Surrogate-model predictions

cubic PmPo(100) on PbFCl-type BaHBr(001)
functional: surrogate r2SCAN+rVV10
remark: this method failed a lab check: work of separation
work of separation W_sep: 0.72 J/m^2

tetragonal Nb₅Te₄(110) on cubic RuAl(111)
functional: surrogate r2SCAN+rVV10
work of separation W_sep: 2.58 J/m^2

hexagonal ZrB₂(112̄0) on cubic Ge(111)
functional: surrogate r2SCAN+rVV10
remark: this method failed a lab check: work of separation
work of separation W_sep: 2.71 J/m^2

P6/mmm SrPd5(10-10) on I4/mmm MoSi2(101)
functional: surrogate r2SCAN+rVV10
work of separation W_sep: 3.93 J/m^2

P63/mmc NbSe2(0001) on P6/mmm LaZn5(0001)
functional: surrogate r2SCAN+rVV10
work of separation W_sep: 1.43 J/m^2

I4/mmm TiAl3(001) on I4/mmm HfH2(101)
functional: surrogate r2SCAN+rVV10
work of separation W_sep: 2.95 J/m^2

anti-ThCr2Si2-type La₂BiO₂(103) on monoclinic ZnAs₂(010)
functional: surrogate r2SCAN+rVV10
remark: this method failed a lab check: work of separation
work of separation W_sep: 0.76 J/m^2

cubic ScB₁₂(111) on trigonal CaI₂(0001)
functional: surrogate r2SCAN+rVV10
remark: this method failed a lab check: work of separation
work of separation W_sep: 0.3 J/m^2

α-Pa(101) on orthorhombic MgGeN₂(010)
functional: surrogate r2SCAN+rVV10
remark: this method failed a lab check: work of separation
work of separation W_sep: 3.43 J/m^2

P213 RhSi(110) on Fm-3m TaN(100)
functional: surrogate r2SCAN+rVV10
work of separation W_sep: 2.37 J/m^2

β-Ta₂N(101̄0) on rhombohedral Al₂O₃(011̄2)
functional: surrogate r2SCAN+rVV10
remark: this method failed a lab check: work of separation
work of separation W_sep: 2.8 J/m^2

rock-salt InTe(111) on cubic Ir(100)
functional: surrogate r2SCAN+rVV10
work of separation W_sep: 2.87 J/m^2

P4/mbm Ta3B2(100) on P42/mnm MgF2(110)
functional: surrogate r2SCAN+rVV10
remark: this method failed a lab check: work of separation
work of separation W_sep: 0.86 J/m^2

cubic Ir(111) on D0a TaNi₃(010)
functional: surrogate r2SCAN+rVV10
work of separation W_sep: 5.38 J/m^2

Fm-3m Pd(100) on Pm-3n V3Sb(110)
functional: surrogate r2SCAN+rVV10
work of separation W_sep: 5.35 J/m^2

bcc V(110) on tetragonal CdGeAs₂(101)
functional: surrogate r2SCAN+rVV10
remark: this method failed a lab check: work of separation
work of separation W_sep: 2.78 J/m^2